# Machine-learning estimates for materials that may not exist (not calculations)

Crystal, Space group, Functional, Conduction spin splitting [meV]
AuOBr, Pnma, ML-r²SCAN + spin-orbit coupling, 0